Properties predicted by machine learning for possibly hypothetical materials.

According to ML-DFT-r2SCAN, a (110)-oriented tetragonal Ta3Cu surface (P4/mmm) has an O adsorption energy (r2SCAN) of -2.84 eV.
At the ML-DFT-r2SCAN level, the (0001) surface of Cs3Pt3As2 (R-3m) shows an O adsorption energy (r2SCAN) of 0.58 eV.
At the ML-RPBE level, a (0001)-oriented rhombohedral Ti5Ag2C3 surface (R-3m) shows a RPBE ΔE_ads(*H) of -1.18 eV.
At the ML model of the study of adsorption in HSE06+D4 (starting from r²SCAN's structures) level, a (100)-oriented tetragonal LaIr4Mn4 surface (P4_2/n) shows an energy change on chlorine adsorption using the HSE06 hybrid functional with Grimme's D4 dispersion of -2.32 eV.
At the ML model of the study of adsorption in HSE06 (starting from r²SCAN's structures) level, a (0001)-oriented hexagonal MgHfB4 surface (P6/mmm) shows an adsorption energy E_ads of H at the HSE06 level of -0.68 eV.
According to ML-RPBE, a (211)-oriented tetragonal HfZr2Si3 surface (I4/mmm) has a *CO adsorption energy ΔE from RPBE of -1.30 eV.
At the ML-RPBE level, the (21-32) surface of HfNb6Mo5 (P-3m1) shows a RPBE ΔE_ads(*H) of -0.82 eV.
According to an ML model of the study of adsorption in HSE06+D4 (starting from r²SCAN's structures), a (011)-oriented monoclinic Bi3PdGe4 surface (Pm) has an energy change on hydrogen adsorption using the HSE06 hybrid functional with Grimme's D4 dispersion of -0.02 eV.
According to ML-RPBE, the (100) surface of Ag2CaGeTe4 (I-42m) has a RPBE ΔE_ads(*H) of 0.79 eV.
According to ML-RPBE, a (010)-oriented orthorhombic CaAg7Al5 surface (Imm2) has a RPBE ΔE_ads(*H) of -0.15 eV.
At the ML-DFT-r2SCAN level, a (111)-oriented cubic Ni3Sc surface (Pm-3m) shows a *CO adsorption energy ΔE from r2SCAN of -2.49 eV.
At the ML-RPBE level, the (10-13) surface of Ti4CSb2P (P-3m1) shows a RPBE ΔE_ads(*H) of -0.52 eV.
At the ML model of the study of adsorption in HSE06 (starting from r²SCAN's structures) level, the (31-2) surface of Cr2Nb3C4 (C2/m) shows an adsorption energy E_ads of O at the HSE06 level of -0.81 eV.
According to an ML model of the study of adsorption in HSE06+D4 (starting from r²SCAN's structures), a (0001)-oriented trigonal SrCrTeO6 surface (P312) has a ΔE_ads(OH) at the HSE06-D4 level of 1.30 eV.
At the ML-RPBE level, a (011)-oriented orthorhombic Ca5MoN5 surface (Pbcm) shows a *OH adsorption energy ΔE from RPBE of -2.18 eV.
At the ML-RPBE level, a (103)-oriented tetragonal Gd2Mn3AlV2Ni surface (P4/nmm) shows a *CO adsorption energy ΔE from RPBE of -2.08 eV.